an ML model of the study of adsorption in HSE06 (starting from r²SCAN's structures) gives the (01-12) surface of Hg<sub>2</sub>V<sub>3</sub>Ti<sub>4</sub>B<sub>12</sub> (P-3m1) an E<sub>ad</sub> of O using HSE06 of -1.87 eV.

ML-RPBE gives the (10-10) surface of SnPd<sub>5</sub>Pr (P6<sub>3</sub>/mmc) a DFT-RPBE adsorption energy E<sub>ads</sub> of H of -0.46 eV.